Estimated by a model fitted to DFT

[surrogate HSE06] orthorhombic Si2N2O, Al on the Si site paired with Ca at a Si site: binding energy (positive if they attract) (Al_Si(0) + Ca_Si(0) → Al_Si–Ca_Si(0)) = 1.15 eV
[ML-estimated HSE06] wurtzite GaN [P63mc], As_N-Ti_Ga pair (remark: shallow levels aren't counted): (+1/0) level measured from the valence band maximum = 2.75 eV
[ML-predicted HSE06] bulk 2H-WSe2, Zn occupying one W site adjacent to substitutional P on the Se site: neutral complex dissociation energy = 0.62 eV
[ML-estimated r2SCAN] HfSiO4, P(O) diffusing via V(O) [-1], zircon-type: diffusion barrier = 3.94 eV
[estimated HSE06] molybdenite (MoS2) [P63/mmc], tellurium at a sulfur site beside phosphorus on the molybdenum site: equilibrium binding energy at mid-gap = 0.33 eV
[ML-predicted HSE06] monoclinic ZrO2, Co_i defect and an extra F atom between lattice sites on neighbouring sites: complex binding energy with E_F at the host's own trapped hole's level = -0.06 eV
[ML-HSE06] zinc-blende CdTe, 1NN complex of the Al-on-Cd substitution with Li at an interstitial site: neutral binding energy = -0.35 eV
[surrogate HSE06] 2H-AlN, complex of Si at a site normally held by Al and a single Cr interstitial at nearest-neighbour separation: binding energy with pair and constituents neutral = 1.33 eV
[ML-HSE06] diamond cubic Si [Fd-3m], complex of a chromium atom at an interstitial site and an extra, interstitial silicon atom: pair binding energy at total charge +2 = 1.01 eV
[ML-predicted HSE06] 4H-SiC, nearest-neighbor pair of an extra, interstitial hydrogen atom and sodium substituting for silicon: complex binding energy for total charge +1 = 1.76 eV
[ML-predicted HSE06] zinc-blende ZnSe [F-43m], interstitial N in the first coordination shell of Br on the Se sublattice: binding energy of the neutral pair = 2.14 eV
[ML-HSE06] zinc-blende GaP [F-43m], nearest-neighbor pair of a N interstitial and a Be interstitial: pair binding energy at total charge -1 = 1.06 eV